monoclinic In2La3Ni4 (C2/m) / ML-r²SCAN / permittivity at 633 nm (ε2) 19.5
orthorhombic Al3Sc4Zn (Pmm2) / ML-r²SCAN / permittivity at 633 nm (ε2) 13.2
orthorhombic AlRh2Y6 (Immm) / ML-r²SCAN / permittivity at 633 nm (ε2) 19.7
orthorhombic Co3SiSn (Pnma) / ML-r²SCAN / permittivity at 633 nm (ε2) 19.3
orthorhombic Ag4CaGa4Ru (Ama2) / ML-r²SCAN / permittivity at 633 nm (ε2) 19.5
hexagonal GeNb2Ni3 (P6_3/mmc) / ML-r²SCAN / permittivity at 633 nm (ε2) 25.9
tetragonal Os5ScTe (P4/mmm) / ML-r²SCAN / permittivity at 633 nm (ε2) 27.1
K3LaTa2O9 (P-3m1) / ML-r²SCAN / permittivity at 633 nm (ε2) 0.7